Machine-learning estimates, not calculations

[estimated r2SCAN+rVV10] Al-terminated Nb2AlC(0001) with a Fe(110) overlayer (remark: this method has passed no lab check, and failed one on pairs that react): separation work = 3.81 J m⁻²
[estimated r2SCAN+rVV10] cubic Laves phase NdPt2(111)/hexagonal LaBr3(10-10) interface (remark: this method failed a lab check: work of separation): ideal work of separation (W_sep) = 0.87 J m⁻²